Machine-learning estimates, not calculations

brookite-type TiO$_{2}$(110)/Pt$_{3}$Sn(111) interface
functional: ML-estimated r2SCAN+rVV10
remark: this method failed a lab check: a work of adhesion's change between two substrates
ideal work of separation: 0.9 J/m2

film of C2/m NbSb$_{2}$(10$\bar{1}$) on P4/mbm Hf$_{3}$Si$_{2}$(110)
functional: ML-estimated r2SCAN+rVV10
ideal work of separation: 3.4 J/m2

film of I4$_{1}$md NbAs(001) on P4/mbm Hf$_{3}$Si$_{2}$(100)
functional: ML-estimated r2SCAN+rVV10
ideal work of separation: 4 J/m2

film of Pnma Co$_{2}$Si(101) on Pm$\bar{3}$m HoRh(100)
functional: ML-estimated r2SCAN+rVV10
ideal work of separation: 4.4 J/m2

film of F$\bar{4}$3m HfPdSn(100) on F$\bar{4}$3m CdSe(100)
functional: ML-estimated r2SCAN+rVV10
ideal work of separation: 1.9 J/m2

film of P6$_{3}$/mmc Tc(10$\bar{1}$0) on Pnma SrCaSi(001)
functional: ML-estimated r2SCAN+rVV10
remark: this method failed a lab check: work of separation
ideal work of separation: 2.4 J/m2

P-3m1 TiSe2(0001) on R-3 Mo3Te4(10-11)
functional: ML-estimated r2SCAN+rVV10
ideal work of separation: 0.3 J/m2

P-4m2 AlInAs2(001) [zincblende (100)] on Pm-3m CsBr(110)
functional: ML-estimated r2SCAN+rVV10
ideal work of separation: 0.4 J/m2